# Learned estimates of DFT results for real and hypothetical materials

With ML-r²SCAN+rVV10 with HSE06 band edges, we obtain for P63/mmc CaIn2P2(0001) on R-3 NaBiO3(0001) a valence band offset ΔE_v (positive if lower in NaBiO3) of 3.3 eV. With ML-r²SCAN+rVV10, we obtain for Na3CaBiO5 in C2/m, no. 12 (remark: without LO-TO splitting) a highest optical phonon frequency at Γ of 564 1/cm.